Estimated by a model fitted to DFT

At the estimated HSE06 level, a complex of C in place of one O atom and Sn at an Al site in α-Al2O3 shows a binding energy with the Fermi level at mid-gap of 1.76 eV. According to ML-estimated HSE06, Ta migration by the vacancy mechanism in BeO (P63mc) (wurtzite, on Be's site, paired with a vacancy of Be, charge +1) has a diffusion barrier of 2.67 eV. According to estimated HSE06, C substituting for As paired with a Mn_i interstitial in zinc-blende AlAs (remark: shallow levels aren't counted) has a 0/-1 level relative to the VBM of 1.94 eV. According to ML-predicted HSE06, a single C vacancy immediately neighbouring La at a site normally held by Si in 4H-SiC (P63mc) has a binding energy (positive if they attract) (between neutral defects) of 4.67 eV. According to ML-estimated HSE06, Be on Ga's site next to interstitial N in wurtzite GaN has a reaction energy gain for Be_Ga(0) + N_i(+1) → Be_Ga–N_i(+1) of 2.21 eV. According to ML-predicted r2SCAN, Cr interstitial with charge +3 in zinc-blende CdTe has an activation energy for migration of 0.92 eV. According to ML-predicted HSE06, the H_i defect paired with the Ag_Y substitutional defect at nearest-neighbour distance in cubic Y2O3 (Ia-3) has a binding energy (positive if they attract) (Fermi level at the conduction band's bottom) of -0.4 eV. At the ML-predicted HSE06 level, a single Ti atom replacing Al immediately neighbouring Sn on the Al sublattice in wurtzite AlN shows a complex binding energy, Sn_Al(+1) + Ti_Al(0) → Sn_Al–Ti_Al(+1) of 0.1 eV. At the surrogate r2SCAN level, mobile interstitial Sb in the +5 charge state in HfSiO4 (zircon-type) shows a migration barrier of 2.17 eV. According to ML-predicted HSE06, Pd substituting for Si next to interstitial Na in diamond cubic Si (Fd-3m) (remark: shallow levels aren't counted) has a transition level above valence band (0/-1) of 0.94 eV. At the surrogate HSE06 level, the Fe_Zn–V_Zn complex with charge -3 in ZnO (wurtzite) shows an energy barrier for diffusion (excluding formation) of 1 eV. According to ML-estimated HSE06, Sn on Si's site next to interstitial H in β-Si3N4 (remark: shallow levels aren't counted) has a (+1/-1) level measured from the valence band maximum of 2.87 eV. At the ML-predicted HSE06 level, the Hf_B-N_B pair in h-BN (P63/mmc) shows a charge-conserving binding energy for Hf_B(0) + N_B(0) → Hf_B–N_B(0) of 1.93 eV. According to estimated HSE06, As on the O sublattice immediately neighbouring one Sc atom in place of a host Hf atom in monoclinic HfO2 has a binding energy of the pair in charge state +1 of 1 eV. At the ML-estimated HSE06 level, H at an interstitial site directly beside one Fe atom in an interstitial position in ceria (CeO2) (remark: shallow levels aren't counted) shows a transition level above valence band (+4/+3) of 1.37 eV. According to ML-r2SCAN, diffusing Mo interstitials in charge state +2 in WS2 (P63/mmc) (bulk 2H) has a migration barrier of 1.16 eV. According to ML-predicted HSE06, Al on Cu's site next to Zn on Cu's site in Cu2O (Pn-3m) has a binding energy (positive if they attract) (between neutral defects) of 0.22 eV. At the estimated HSE06 level, a complex of substitutional F on the Sb site and Be substituting for Ga at nearest-neighbour separation in zinc-blende GaSb (remark: shallow levels aren't counted) shows a transition level above valence band (+1/-1) of 0.46 eV. At the surrogate HSE06 level, arsenic replacing a germanium atom next to a sodium interstitial in zinc-blende SiGe (an ordered alloy) shows a binding energy (positive if they attract) (As_Ge(+1) + Na_i(+1) → As_Ge–Na_i(+2)) of -0.35 eV. At the ML-HSE06 level, the Ga monovacancy and one Nb atom in place of a host In atom on neighbouring sites in CuAu-I ordered InGaAs2 (an ordered alloy) shows a charge-conserving binding energy for Nb_In(+2) + v_Ga(-2) → Nb_In–v_Ga(0) of 1.27 eV. According to ML-predicted HSE06, the Li_Ti-Mg_Ti complex in rutile TiO2 has a binding energy with the Fermi level at the host's own trapped hole's level of 0.74 eV. According to ML-estimated HSE06, migration of interstitial Mn in ZrO2 (P21/c) (monoclinic, charge +1) has a long-range migration barrier of 2.88 eV. According to surrogate HSE06, the Al_C-Cl_i complex in cubic diamond (C) has a binding energy (positive if they attract) (Fermi level at the valence band's top) of 1.82 eV. According to surrogate HSE06, Ca replacing a Si atom paired with a H atom at an interstitial site in sinoite (Si2N2O) has an equilibrium binding energy at the conduction band's bottom of -0.82 eV. At the ML-estimated HSE06 level, a complex of iron at an indium site and lanthanum replacing a zinc atom in crystalline InGaZnO4, with Ga and Zn ordered in rows shows an energy lowering upon pairing, Fe_In(-1) + La_Zn(+1) → Fe_In–La_Zn(0) of 0.56 eV. According to ML-estimated HSE06, Sn substituting for Ge in the first coordination shell of the Te-on-Ge substitution in diamond-cubic Ge (Fd-3m) has a binding energy (positive if they attract) (Fermi level at the conduction band's bottom) of 0.06 eV. At the estimated HSE06 level, the Cu_La-Si_La complex in hexagonal La2O3 shows a complex binding energy, Cu_La(-1) + Si_La(+1) → Cu_La–Si_La(0) of 0.57 eV. According to ML-predicted HSE06, a complex of tellurium on the oxygen site and a V_O vacancy in α-quartz SiO2 has a binding energy at E_F = mid-gap of 1.15 eV. According to estimated HSE06, the La_Ga-Y_Ga complex in beta-Ga2O3 (C2/m) (remark: shallow levels aren't counted) has a position of the +1/0 level above the VBM of 0.58 eV. According to surrogate HSE06, a Nb_Ge substitution paired with an O_i interstitial in rutile GeO2 (P42/mnm) has a binding energy of the complex formed via Nb_Ge(+1) + O_i(-2) → Nb_Ge–O_i(-1) of 1.82 eV. According to ML-predicted HSE06, Zr atom at an interstitial site in charge state +2 in Sc2O3 (bixbyite) has an activation energy for migration of 2.2 eV. According to ML-estimated HSE06, Li at a Zr site beside an Al atom occupying a Zr site in Hf0.5Zr0.5O2 in hafnia's polar orthorhombic form, with Hf and Zr in alternate (001) planes has a E_B (neutral) of 1.4 eV.